ML-r²SCAN predicts that orthorhombic MgSrH<sub>4</sub> [Pnma, no. 62] has a predicted band-gap energy of 3.5 eV.

ML-r²SCAN+rVV10 predicts that Pm-3m TmIn3(100) on Pm-3m SrTiO3(110) (remark: this method failed a lab check) has an ideal work of separation of 1.8 J/m².

ML-r²SCAN+rVV10 with HSE06 band edges predicts that Hf(0001)/1L arsenene (remark: this method failed a lab check) has an n-type barrier height of 1.1 eV.

ML-r²SCAN predicts that rhombohedral ZrZnS<sub>3</sub> [R3c, no. 161] has an ε<sub>∞</sub> (r2SCAN) of 9.

ML-HSE06 predicts that trigonal Cu<sub>2</sub>LaCa<sub>2</sub>Na<sub>2</sub>SbAs<sub>3</sub> [P-3m1, no. 164] has a predicted band-gap energy of 0.0 eV.

ML-r²SCAN+rVV10 gives P4/nmm CaHI(001) with a Fm-3m Ni(100) overlayer (remark: this method failed a lab check) an ideal work of separation of 0.7 J/m².

ML-r²SCAN+rVV10 predicts that a-Si<sub>0.86</sub>Hf<sub>0.14</sub>O<sub>2</sub> (remark: a learned potential made the glass) has a modulus of elasticity in tension of 69 GPa.

ML-r²SCAN+U predicts that a neutral O vacancy in BaNiSi2O6 [C2/c] (O-rich) has a ΔE<sub>f</sub> of 5.8 eV.

ML-r²SCAN+rVV10 gives a-TiZrO<sub>x</sub>N<sub>y</sub> (Ti:Zr = 84:16, O:N = 82:18) (remark: a learned potential made the glass) an energy of formation ΔE<sub>f</sub> of -3.0 eV per atom.

ML-HSE06 + spin-orbit coupling gives Al<sub>x</sub>Ga<sub>1−x</sub>As (x = 0.0625)/In<sub>0.4375</sub>Al<sub>0.3125</sub>Ga<sub>0.25</sub>P, pseudomorphic on GaAs(001) (remark: this method failed a lab check) a VBM of Al<sub>0.0625</sub>Ga<sub>0.9375</sub>As relative to In<sub>0.4375</sub>Al<sub>0.3125</sub>Ga<sub>0.25</sub>P of 0.6 eV.

ML-r²SCAN, quasi-harmonic to first order predicts that rhombohedral W<sub>8</sub>TiZr<sub>3</sub>C<sub>12</sub> [R-3m, no. 166] has a r²SCAN orientation-averaged coefficient of linear thermal expansion at 300 K of 5 ppm/K.

ML-r²SCAN+rVV10 with HSE06 band edges predicts that the interface between In(101) and Bi<sub>2</sub>O<sub>3</sub>(010) (bismite structure) has an n-type barrier height of 1.0 eV.

ML-r²SCAN predicts that HfTl in contact with a-HfO<sub>2</sub> (remark: a learned potential made the glass) has a work per unit area to separate the interface without relaxation of 1.7 J/m².

ML-r²SCAN+U gives the orthorhombic Mg<sub>6</sub>Bi<sub>2</sub>O<sub>9</sub>(100) surface [Aem2, no. 39] (from the bulk band edges) an E<sub>vac</sub> − E<sub>VBM</sub> of 4.6 eV.

ML-r²SCAN+rVV10 with HSE06 band edges gives the P-6m2 GaSe(0001)/F-43m InP(100) interface, fit 2 a VBM of GaSe relative to InP of -0.7 eV.

ML-GW (G₀W₀@r²SCAN) gives Ba3Mo2O9 [R-3c] a predicted band-gap energy of 4.9 eV.

ML-r²SCAN predicts that Ti3Tc on amorphous Al2O3 with 4.5 O/nm² between them (remark: a learned potential made the glass) has a work per unit area to separate the interface without relaxation of 2.9 J/m².

ML-r²SCAN gives amorphous Ga52Au35Ge13 oxide (remark: a learned potential made the glass) a static relative permittivity ε<sub>r</sub> of 12.

an ML model of the study of a defect (r²SCAN+rVV10, against HSE06's band edges) predicts that Pd<sub>i</sub> in trigonal Bi<sub>4</sub>As<sub>2</sub>Se<sub>3</sub> [P-3m1, no. 164] (remark: further charges may be stable) has a ΔH<sub>f</sub> of the defect at E<sub>F</sub> = E<sub>VBM</sub> + E<sub>g</sub>/2 in its most favorable growth limit of 0.7 eV.

ML-r²SCAN+rVV10 gives Fd-3m YRh2(100) on R-3c AlF3(11-20) (remark: this method failed a lab check) an ideal work of separation of 1.3 J/m².

ML-r²SCAN+U predicts that orthorhombic VTlOF<sub>3</sub> [Pbam, no. 55] (at 300 K) has a phonon thermal conductivity of the isotopically pure crystal of 1.1 W m-1 K-1.

ML-r²SCAN gives the (116) surface of HfGaAg [I41/amd] an E<sub>vac</sub> − E<sub>F</sub> of 4.3 eV.

ML-r²SCAN+rVV10 predicts that a-BiPO<sub>x</sub>N<sub>y</sub> (Bi:P = 92:8, O:N = 75:25) (remark: a learned potential made the glass) has a modulus of elasticity in tension of 46 GPa.

ML-r²SCAN predicts that hexagonal ordered Hf<sub>0.5</sub>Ti<sub>0.5</sub>B<sub>2</sub> [P6/mmm, no. 191] has a bulk modulus B of 260 GPa.